Approximate values from a learned model

Task: estimate the ML-DFT-r2SCAN result for Ca1 Ni2 P1 Si1 (P4/nmm).
Answer: shear modulus G 68 GPa